# Estimates from a network trained on simulations

ML-r2SCAN+U run on orthorhombic CoIrO4 [Cmmm] finished: elastic constant C44 = 94.3 GPa
ML-r2SCAN+rVV10 run on CsYTe2 [R-3m] finished: elastic constant C44 = 21.2 GPa
ML-r²SCAN run on Ta2PtAl3 [R-3m] finished: elastic constant C44 = 128.3 GPa
ML-r²SCAN run on Chevrel-phase HgMo6Se8 finished: elastic constant C44 = 20.7 GPa
ML-r2SCAN+rVV10 run on monoclinic Ag2HgSiTeSe3 [Cm] finished: elastic constant C44 = 16.6 GPa
ML-r2SCAN+rVV10 run on triclinic C10H8F3IO [P-1] finished: elastic constant C44 = 5.2 GPa
ML-r²SCAN run on trigonal Ba2Ra2Ta2O9 [P-31c] finished: elastic constant C44 = 34.0 GPa
ML-r²SCAN run on CuSeB [Fddd] finished: elastic constant C44 = 26.6 GPa
ML-r²SCAN run on Ti5NbCo4 [P4/mmm] finished: elastic constant C44 = 76.8 GPa
ML-r²SCAN run on trigonal MgAl2Pt10Au [P3m1] finished: elastic constant C44 = 63.2 GPa
ML-r²SCAN run on monoclinic Sr2Sc3Zn2 [C2/m] finished: elastic constant C44 = 24.5 GPa
ML-r2SCAN+rVV10 run on monoclinic CH5O3P [P21/c] finished: elastic constant C44 = 9.6 GPa
ML-r²SCAN run on tetragonal YSbZn2 [P4/mmm] finished: elastic constant C44 = 37.1 GPa
ML-r²SCAN run on monoclinic YCuS2 [C2/m] finished: elastic constant C44 = 32.7 GPa
ML-r²SCAN run on orthorhombic NbV2Se [Cmcm] finished: elastic constant C44 = 79.4 GPa
ML-r²SCAN run on Ta2Nb9 [R32] finished: elastic constant C44 = 30.1 GPa
ML-r²SCAN run on cubic YNbSn3Pt5 [F-43m] finished: elastic constant C44 = 40.4 GPa
ML-r²SCAN run on Ho3Hf2Ti2RuO14 [P1] finished: elastic constant C44 = 89.7 GPa
ML-r²SCAN run on orthorhombic SrCa2Nb2B2O9 [Pbcm] finished: elastic constant C44 = 58.6 GPa
ML-r²SCAN run on Mn4ZnWC2 [Cmmm] finished: elastic constant C44 = 99.2 GPa
ML-r2SCAN+rVV10 run on monoclinic U2Cr3Sn8P18Se8 [C2/m] finished: elastic constant C44 = 28.8 GPa
ML-r2SCAN+U run on Cu2V2O7 [C2/m] finished: elastic constant C44 = 35.0 GPa
ML-r2SCAN+rVV10 run on tetragonal Ag2NbTeSe4 [I-42m] finished: elastic constant C44 = 5.8 GPa
ML-r²SCAN run on SrZnIn2 [P21/m] finished: elastic constant C44 = 31.1 GPa